These calculated values have been blurred a little, so none is exact

4H-SiC [P63mc], nearest-neighbor pair of a silicon vacancy and chlorine substituting for carbon
functional: approximate HSE06
remark: v_Si can rearrange into a lower defect
reaction energy gain for Cl_C(+3) + v_Si(-1) → Cl_C–v_Si(+2): 4.68 eV

o-HfO2 [Pca21], vacancy left by a missing O atom immediately neighbouring Sc on the Hf sublattice
functional: approximate HSE06
binding energy of the pair in charge state -3: -0.31 eV

wurtzite AlN [P63mc], nearest-neighbor pair of a V_N vacancy and Mg substituting for Al
functional: approximate HSE06
energy of the -1/-2 transition below the conduction band bottom: -0.5 eV

α-quartz SiO2, Al substituting for Si in the first coordination shell of substitutional Zr on the Si site
functional: approximate HSE06
charge-neutral pair binding energy: 0.34 eV

β-Ga2O3, Al on Ga's site next to Zn on Ga's site
functional: approximate HSE06
binding energy of the complex formed via Al_Ga(0) + Zn_Ga(+1) → Al_Ga–Zn_Ga(+1): 0.09 eV